# ML estimates for materials that may not exist (not calculations)

crystal, space group, theory, rms Fermi velocity [×10⁵ m/s]
Zr3Ti2Al7, R-3m, ML-r²SCAN, 2.83
Sr3Cd3Sn4Ge2Au3, "I-4m2, tetragonal", ML-r²SCAN, 7.22
Sc6Zn5Au, I4/mmm, ML-r²SCAN, 3.82
ScPtAlCu, "Cmc21, orthorhombic", ML-r²SCAN, 5.04
Al2Pt3Pd, "P4/mmm, tetragonal", ML-r²SCAN, 7.24
Ba2PdSn3, "Fmmm, orthorhombic", ML-r²SCAN, 3.83
CaRh2Sb, "P21/m, monoclinic", ML-r²SCAN, 4.23
Gd4HfPSe2S2, R3m, ML-r2SCAN+rVV10, 4.56
SrLaPd2In2, "P63/mmc, hexagonal", ML-r²SCAN, 5.12
YMg2Ba4Ga, "R-3m, rhombohedral", ML-r²SCAN, 2.76
PdSn3Bi, "Pnma, orthorhombic", ML-r2SCAN+rVV10, 6.74
Sr4Rh3Pd, "I4/mmm, tetragonal", ML-r²SCAN, 5.43